Machine-learning estimates, not calculations

compound & method & remark & interfacial work of separation [J m⁻²] \\
\hline
tetragonal BaSrTi₂O₆(100) [perovskite (110)] on perovskite GdScO₃(001) & surrogate r²SCAN+rVV10 & - & 2.87 \\
hexagonal Co(0001) on δ-ZnCl₂(010) & surrogate r²SCAN+rVV10 & this method failed a lab check: work of separation & 0.96 \\
orthorhombic SiS₂(010) on cubic RbAu(100) & surrogate r²SCAN+rVV10 & - & 0.31 \\
hexagonal LiO(101̄2) on half-Heusler YNiSb(110) & surrogate r²SCAN+rVV10 & - & 3.82 \\
C15 ScNi₂(111) on hexagonal ScB₂(0001) & surrogate r²SCAN+rVV10 & - & 5.38 \\
γ′-Cu₃Al(001) on bcc Nb(100) & surrogate r²SCAN+rVV10 & - & 3.42 \\
Fdd2 Y3Ge5(001) on F-43m NiMnSb(100) & surrogate r²SCAN+rVV10 & - & 2.99 \\
AgMg(110) bonded to anti-CdI2-type Ta₂C(011̄2) & surrogate r²SCAN+rVV10 & this method has passed no lab check, and failed one on pairs that react & 2.41 \\
Ce(111) bonded to Ti-terminated orthorhombic perovskite-type CaTiO₃(010) & surrogate r²SCAN+rVV10 & this method failed a lab check: a work of adhesion's change between two substrates & 2.27 \\
orthorhombic Ir₃Si₄(100) on tetragonal NbAs(101) & surrogate r²SCAN+rVV10 & - & 2.61 \\
hexagonal Zr₅Si₃(101̄0) on cubic BaMoO₃(110) & surrogate r²SCAN+rVV10 & - & 2.7 \\
Ca(111) on Ta-ended Ta2N(0001) (ε-Fe2N structure) & surrogate r²SCAN+rVV10 & this method has passed no lab check, and failed one on pairs that react & 2.46 \\
P63/mmc Ti3SiC2(0001) on P6/mmm ThIr5(10-10) & surrogate r²SCAN+rVV10 & - & 5.69 \\
cubic LaSe(100) on proustite Ag₃AsS₃(112̄0) & surrogate r²SCAN+rVV10 & this method failed a lab check: work of separation & 1.3 \\
NaTl-type LiGa(111) on fcc Co(111) & surrogate r²SCAN+rVV10 & - & 2.45 \\
Imma Zn2SnO4(010) [spinel (110)] on R-3m B6P(10-11) & surrogate r²SCAN+rVV10 & - & 3.27 \\
cubic C(110) on tetragonal LaOBr(001) & surrogate r²SCAN+rVV10 & - & 0.25 \\
orthorhombic HfSi₂(010) on monoclinic NbAs₂(201̄) & surrogate r²SCAN+rVV10 & - & 2.78 \\
Cmc21 Zn2PN3(100) on Pnma PbBr2(001) & surrogate r²SCAN+rVV10 & - & 0.46 \\
fcc Cu(110) on monoclinic SrNb₂O₆(010) & surrogate r²SCAN+rVV10 & this method failed a lab check: work of separation & 1.08 \\
I41/amd YSi2(001) on Pmc21 AlInN2(100) [wurtzite (11-20)] & surrogate r²SCAN+rVV10 & this method failed a lab check: work of separation & 2.38 \\
orthorhombic SrSn(010) on B2 ErMg(111) & surrogate r²SCAN+rVV10 & - & 1.26 \\
rhombohedral Bi₃Se₄(0001) on cubic RhSi(111) & surrogate r²SCAN+rVV10 & - & 1.76 \\
cubic LuRh₂(111) on L12 VIr₃(100) & surrogate r²SCAN+rVV10 & - & 5.37 \\